crystal; symmetry; case; method; remark; result
Hf2CN4; P-3m1; nickel on the hafnium site (NiHf); ML-r2SCAN with HSE06 band edges; further charges may be stable; trap level E_t − E_v (+/0) 0.41 eV
Mn4CdLi5Rb5Se10; Cm; neutral selenium vacancy (VSe), Se-rich limit; ML-r2SCAN+rVV10; -; E_f 3.68 eV
YBa4Te3; Pm-3m; -; ML-r2SCAN+rVV10; -; formation enthalpy -1.46 eV per atom
PdKNaS2; Imm2; -; ML-r2SCAN+rVV10; -; electron band mass 0.71 m_0
YPS; P3121; -; ML-DFT (r2SCAN); -; K_0 81 GPa
antifluorite Ir2P (100) on top of cubic MgAl2O4 (100); -; -; ML-r2SCAN+rVV10; this method failed a lab check; work of separation 2.35 J m-2
Sn16NiCo7; Fm-3m; -; ML-DFT (r2SCAN); -; intrinsic resistivity at 300 K 18.0 uOhm cm
PbSc8O8; Fm-3m; (110) surface; ML-DFT (PBEsol); -; E_vac − E_F 2.91 eV
La2SrRuO6; P21/c; -; ML-r2SCAN+U; -; shear modulus of elasticity 44.0 GPa
Pb3SnF10; C2/c; -; ML-DFT (r2SCAN); -; estimated energy band gap 4.68 eV
Au4GeP10; R3m; -; ML-DFT (r2SCAN); -; K_0 87 GPa
pyrite-type PtAs2 (100) on top of PbO2 (110) [P42/mnm]; -; -; ML-r2SCAN+rVV10; this method failed a lab check; work of separation 2.09 J m-2
beryllium aluminum oxide; Fd-3m; diffusion of interstitial beryllium, ion charge: 2, path: the easiest; ML-r2SCAN on a learned potential's paths; -; migration energy 0.78 eV
RuZrTi4; P4/mmm; -; ML-DFT (r2SCAN); -; formation enthalpy -0.23 eV per atom
CaHfO3/NaTa0.5Nb0.5O3 heterojunction grown on LaAl0.75Y0.25O3(001); -; -; an ML model of a dielectric-dependent hybrid with spin–orbit coupling; this method failed a lab check; valence-band offset (CaHfO3 minus NaTa0.5Nb0.5O3) -0.11 eV
ErAu/Cd2SeTe (110) stack; -; -; ML-r2SCAN with HSE06 band edges; "this method failed a lab check; 4f levels left out"; n-type Schottky barrier height -0.33 eV
Al4Ti3C6; R-3m; -; ML-DFT (r2SCAN); -; average linear thermal expansivity at room temperature 6.9 ppm/°C
R-3c Ga2O3(01-12) on P6322 SrTa4O11(10-12); -; -; ML-r2SCAN+rVV10 with HSE06 band edges; -; valence-band offset (Ga2O3 minus SrTa4O11) -0.49 eV
ordered Hf0.5Ti0.5O2; I41/amd; (1 0 0) face, from the bulk band edges; ML-hybrid DFT (HSE06); -; valence band maximum below the vacuum level 8.78 eV
P4/nmm TaMoN(001) on P63/mmc LaSeF(10-10); -; -; ML-r2SCAN+rVV10; this method failed a lab check; work of separation 0.73 J m-2
Sn2PtRuTa2; I-42d; carbon on the tin site (CSn); ML-DD-RSH-CAM; further charges may be stable; trap level E_t − E_v (+/0) 0.37 eV
amorphous Ge7Si14O79; -; -; ML-DFT (r2SCAN); a learned potential made the glass; zero-frequency dielectric constant 4.88
HfH2TeO6; P1; -; ML-hybrid DFT (HSE06); -; estimated energy band gap 4.31 eV
Re(0001) on LiAlO2(100) (γ-LiAlO2 structure); -; -; ML-r2SCAN+rVV10; this method failed a lab check; work of separation 0.69 J m-2